# Output of a DFT surrogate for possibly hypothetical materials (not first-principles results)

ML-HSE06 run on RaLu2F8 [C2/m] finished: predicted band gap = 9.32 eV
ML-HSE06 run on orthorhombic CrMg3N4 [No. 31] finished: predicted band gap = 3.00 eV
ML-HSE06 run on orthorhombic GaRhGe [No. 46] finished: predicted band gap = 0.00 eV
ML-HSE06 run on MgB2O4 [I-4] finished: predicted band gap = 8.21 eV
ML-HSE06 run on cubic PbInAu [No. 216] finished: predicted band gap = 0.00 eV
ML-HSE06 run on Zr2O3Se [P4/nmm] finished: predicted band gap = 2.25 eV
ML-HSE06 run on TiZnSb [Pnma] finished: predicted band gap = 0.00 eV
ML-DD-RSH-CAM with spin-orbit coupling run on LaAgZnF6 [R-3c] finished: predicted band gap = 8.16 eV
ML-HSE06 run on orthorhombic Cd2K3Cs3H10 [No. 18] finished: predicted band gap = 3.97 eV
ML-HSE06 run on tetragonal Ga2Ba4LiB8O18Br3 [No. 102] finished: predicted band gap = 5.20 eV
ML-HSE06 run on monoclinic In3Zn2Ag3Se4S4 [No. 11] finished: predicted band gap = 1.16 eV
ML-HSE06 run on monoclinic Sb3N5 [No. 15] finished: predicted band gap = 1.74 eV
ML-HSE06 run on monoclinic Ca2BO3Cl [No. 14] finished: predicted band gap = 6.27 eV
ML-HSE06 run on ZnMgSnO4 [Cmcm] finished: predicted band gap = 3.03 eV
ML-HSE06 run on orthorhombic In8MgCaS14 [No. 36] finished: predicted band gap = 2.16 eV
ML-GW (G0W0 from HSE06) run on Na2MnNp2S6 [P21] finished: predicted band gap = 2.39 eV